Approximate values from a learned model for real and hypothetical materials (not calculations)

| crystal | theory | electron injection barrier [eV] |
|---|---|---|
| Cu(111) bonded to Si3N4(10−10) (β-silicon nitride structure) | ML-r2SCAN+rVV10 with HSE06 band edges | 3.70 |
| Ba(110) on Sr2TiO4(001) (K2NiF4 structure) | ML-r2SCAN+rVV10 with HSE06 band edges | -0.17 |
| Pd(111) bonded to ZrSiO4(101) (zircon type) | ML-r2SCAN+rVV10 with HSE06 band edges | 3.82 |
| V(110) on GeO2(101) (rutile structure) | ML-r2SCAN+rVV10 with HSE06 band edges | 0.37 |